Learned estimates of DFT results for materials that may not exist (not first-principles results)

| Formula | Space group | Case | Functional | Remark | Result |
|---|---|---|---|---|---|
| Na3PO4 | Pmn21 | C on O's site | ML-hybrid DFT (HSE06) | further charges may be stable | (0/-) CTL above the VBM 4.42 eV |
| Al2Au2Zr | P-3m1 | - | ML-hybrid DFT (HSE06) | - | predicted VBM–CBM gap 0.00 eV |